Estimates from a network trained on simulations:

We ran ML-r²SCAN+rVV10 on amorphous Cu57Ge43 oxide (remark: a learned potential made the glass) and found that its formation energy per atom (E$_{form}$) is -1.50 eV/atom.

We ran ML-HSE06 on Ag2SiO3 [P212121] and found that its predicted E$_{g}$ is 2.01 eV.

We ran ML-r2SCAN on NbFe$_{6}$P$_{4}$ [No. 187] and found that its bulk modulus K is 160 GPa.

When AsTbSi$_{2}$Te$_{6}$ [No. 146] (temperature: 300) is calculated with ML-r²SCAN+rVV10, the isotopically pure average lattice thermal conductivity at 300 K (r2SCAN, BTE) is 2.01 W/mK.

We ran ML-r²SCAN+rVV10 with HSE06 band edges on Pmc21 AlGaN2(010) [wurtzite (10-10)] on I41/amd YVO4(100) and found that its hole barrier from AlGaN$_{2}$ into YVO$_{4}$ is 2.03 eV.

When monolayer SnSe2 on TaC(100) is calculated with ML-r²SCAN+rVV10, the work of adhesion W$_{adh}$ for rigid separation is 1.24 J/m2.

When YIr$_{2}$(110) with a Cu$_{3}$Sn(100) overlayer is calculated with ML-r²SCAN+rVV10 (remark: this method failed a lab check), the work of separation is 3.34 J/m2.

We ran ML-r²SCAN+rVV10 with HSE06 band edges on the tricalcium tungstate (10$\bar{1}$)/yttrium fluoride (101) heterointerface and found that its hole barrier from Ca$_{3}$WO$_{6}$ into YF$_{3}$ is 3.13 eV.

We ran ML-r²SCAN+rVV10 with HSE06 band edges on Ni(001) on NaF(110) (rock salt structure) and found that its electron Schottky barrier is 3.16 eV.

When CoNi2Cu [R3m] is calculated with ML-r2SCAN, the bulk modulus K is 204 GPa.

We ran ML-r2SCAN on ZrWO$_{5}$ [No. 15] and found that its electronic dielectric constant is 3.86.

When Rh$_{2}$Si deposited on gallium phosphide (001) is calculated with ML-r2SCAN, the γ$_{int}$ is 0.92 J/m2.

When HfH2 on diamond(111) is calculated with ML-r²SCAN with HSE06 band edges (remark: this method failed a lab check), the electron Schottky barrier is 4.37 eV.

When amorphous Y74Si26 oxide is calculated with ML-r²SCAN+rVV10 (remark: a learned potential made the glass), the elastic modulus is 105 GPa.

We ran ML-r²SCAN+rVV10 on amorphous Si44Lu31Mg25 oxide (remark: a learned potential made the glass) and found that its mass density is 4.90 g/cc.

When the aluminum antimonide/Cd$_{0.625}$Mg$_{0.375}$S$_{0.25}$Se$_{0.1875}$Te$_{0.5625}$ heterojunction on In$_{0.75}$Al$_{0.25}$As(001) is calculated with ML-HSE06 + spin-orbit coupling (remark: this method failed a lab check), the electron barrier from AlSb into Cd$_{0.625}$Mg$_{0.375}$S$_{0.25}$Se$_{0.1875}$Te$_{0.5625}$ is -0.60 eV.

We ran ML-r²SCAN+rVV10 on Sn$_{2}$Sb$_{2}$Se$_{5}$ [No. 164] and found that its predicted E$_{g}$ is 0.05 eV.

We ran ML-r2SCAN on Al$_{8}$Ge$_{4}$Ir$_{15}$Rh$_{3}$ [No. 129] and found that its predicted E$_{g}$ is 0.00 eV.

When Pmn21 Cu2HgSiSe4(010) on I-42d CuGaSe2(110) is calculated with ML-r²SCAN+rVV10 with HSE06 band edges, the hole barrier from Cu$_{2}$HgSiSe$_{4}$ into CuGaSe$_{2}$ is -0.22 eV.

When the copper diselenide (010)/bismuth diselenide (100) interface is calculated with ML-r²SCAN+rVV10 with HSE06 band edges (remark: this method failed a lab check), the electron Schottky barrier is 0.56 eV.

We ran an ML model of the study of a defect (r²SCAN+rVV10, against HSE06's band edges) on interstitial H in In2Te5 [Cc] (remark: further charges may be stable) and found that its defect formation energy (DFE) with E$_{F}$ at the center of the band gap, under defect-favoring growth conditions is 1.36 eV.

When the Ba$_{2}$ZnAs$_{2}$(110)/iron diarsenide (010) heterointerface is calculated with ML-r²SCAN+rVV10 with HSE06 band edges, the hole barrier from Ba$_{2}$ZnAs$_{2}$ into FeAs$_{2}$ is 0.73 eV.

We ran ML-r²SCAN+rVV10 on bilayer HfGeSe (remark: this method failed a lab check) and found that its work of separation is 0.443 J/m2.

When a neutral gallium vacancy in SrGa$_{2}$O$_{4}$ [No. 62] (in the gallium-rich limit) is calculated with ML-r2SCAN, the defect formation energy is 8.83 eV.